Approximate values from a learned model for possibly hypothetical materials:

ML-r2SCAN gives Li4CaGa26Mo2 in P1, triclinic a ΔHf of -0.15 eV atom⁻¹.
an ML model of a learned potential gives Si–Mg–Ta–Hf–O glass (23.4 at.% Si, 5.2 at.% Mg, 3.8 at.% Ta, 2.1 at.% Hf and 65.6 at.% O) a dens. of 3.17 g/cm^3.
ML-r2SCAN predicts that Be6Cu2H in Fm-3m, cubic has a compression modulus of 132 GPa.
ML-r2SCAN predicts that Co3Ir3Al2 in P4/mmm, tetragonal has a plasma frequency of 4.53 eV.
ML-r2SCAN+rVV10 gives a (110) slab of SrGeAs2 in C2/c, monoclinic a VBM depth below vacuum of 3.98 eV.
ML-HSE06 gives Rb4In2S5 in P-1, triclinic an ion-clamped dielectric constant of 3.62.
ML-HSE06+SOC predicts that In0.4375Ga0.5625P/In0.375Ga0.625P on GaAs(110) (remark: this method failed a lab check) has a conduction-band edge of In0.375Ga0.625P above that of In0.4375Ga0.5625P of 0.00 eV.
ML-r2SCAN gives Ca2V2O7 in P-1, triclinic an ε(0) of 11.9.
ML-r2SCAN+rVV10 gives a (001) slab of Fr2PbI2Cl2 in I4/mmm, tetragonal a surface energy γ of 0.15 J/m2.
ML-r2SCAN+rVV10 with HSE06 band edges gives ZnO (11−20) (wurtzite type) with a Pt (111) overlayer an n-type Schottky barrier height of 0.63 eV.
ML-r2SCAN predicts that a (111) slab of Eu2O3 in Ia-3, cubic (from the bulk band edges) has a VBM depth below vacuum of 4.89 eV.
ML-r2SCAN+rVV10 predicts that NaCuTe in F-43m, cubic (temperature: 300) has an isotope-pure κph at T = 300 K, averaged over directions (BTE, r2SCAN) of 1.38 W/m·K.